# ML estimates for real and hypothetical materials

Q: What does ML-HSE give for Hf1 Mn1 O4 (C2/m, no. 12)?
A: The predicted band gap Eg is 3.23 eV.

Task: estimate the ML-r²SCAN result for Ga3Ru on amorphous HfO2 (remark: a learned potential made the glass; this method failed a lab check).
Answer: effective work function 3.77 eV

Task: estimate the ML-r2SCAN+rVV10 with HSE06 band edges result for a Mg-on-Zn antisite defect in Mg1 Te2 Zn1 (I-42d, no. 122) (growth conditions giving the lowest defect formation energy) (remark: further charges may be stable).
Answer: ΔHf (EF = E_VBM + Eg/2) 0.00 eV

Q: What does ML-r²SCAN give for yttrium sulfofluoride (P63/mmc, no. 194)?
A: The Tr(κL)/3 of the isotopically pure material at room temperature (BTE, r2SCAN functional) is 6.5 W/(m·K).

Task: estimate the ML-r²SCAN result for Mo5 Ti4(631) surface (I4/mmm, no. 139).
Answer: γ_surf 2.62 J m-2

Q: What does ML-r2SCAN with HSE06 band edges give for substitutional N on the Te site in Gd1 K1 Te2 (R-3m, no. 166) (remark: further charges may be stable)?
A: The ε(0/−1) − Ev is 0.18 eV.

Q: What does ML-HSE give for NaTbSe2 (R-3m)?
A: The high-frequency dielectric constant is 5.37.

Q: What does ML-r2SCAN+U give for TiMn2VP3O14 (P1)?
A: The electron band mass is 8.6 m0.